A fitted model's guesses for possibly hypothetical materials:

[ML-r2SCAN+rVV10 with HSE06 band edges] magnesium silicon nitride (100) (β-NaFeO2 structure) with a vanadium(110) overlayer: Ec − EF at the interface = 2.52 eV
[ML-r2SCAN+rVV10 with HSE06 band edges] gallium oxide (0001) (corundum structure) with a tungsten(110) overlayer: Ec − EF at the interface = 1.16 eV
[ML-r2SCAN+rVV10 with HSE06 band edges] titanium dioxide (101) (rutile structure) with a lead(111) overlayer: Ec − EF at the interface = 0.39 eV
[ML-r2SCAN+rVV10 with HSE06 band edges] yttrium disilicate (110) (thortveitite structure) with a nickel(111) overlayer: Ec − EF at the interface = 2.59 eV